| formula | space group | system | method | remark | result |
|---|---|---|---|---|---|
| Ga0.5Al0.5P/Ga0.8125Al0.1875P heterostructure, strained to Al0.6875Ga0.3125P (001) | - | - | ML-HSE06 + SOC | this method failed a lab check | CBO (Al0.1875Ga0.8125P − Al0.5Ga0.5P) 0.18 eV |
| tetragonal Rb2TlMg2F7 | I4/mmm, tetragonal | - | ML-r2SCAN | - | formation energy per atom -3.26 eV per atom |
| Mn4Ga11 | P-1 | neutral Ga vacancy, Ga-rich | ML-r2SCAN | - | E_f 0.81 eV |
| Ba8Al2Sb | C2/m | - | ML-r2SCAN | - | unscreened plasma frequency 1.27 eV |
| monoclinic AcN2 | C2/c, monoclinic | (10-1) face | ML-RPBE | - | energy of nitrogen adsorption with the revised Perdew–Burke–Ernzerhof (RPBE) functional 0.73 eV |
| two-layer Sn2CuS4 | - | - | ML-r2SCAN+rVV10 | this method failed a lab check | separation energy per unit area 0.374 J/m² |
| Ta2B/Ge (001) Schottky junction | - | - | ML-r2SCAN with HSE06 band edges | this method failed a lab check | n-SBH 0.51 eV |
| WC (10-10)/CrN (100) | - | - | ML-r2SCAN+rVV10 | this method failed a lab check | work of separation per unit area 3.28 J/m² |
| cubic NaCu3Ge4Si3S12 | P-43n, cubic | - | ML-r2SCAN+rVV10 | - | bulk modulus K 48.7 GPa |
| melt-quenched amorphous Y0.96O0.04 (mass density 2.376 g cm⁻³) | - | - | ML-r2SCAN | a learned potential made the glass | low-frequency dielectric constant 16.0 |
| face-centered cubic Li | - | Ir at infinite dilution | ML-r2SCAN | - | solution enthalpy referenced to the pure solute element -0.53 eV |
| triclinic Ir7WN16 | P1, triclinic | - | ML-r2SCAN | - | bulk modulus K 344 GPa |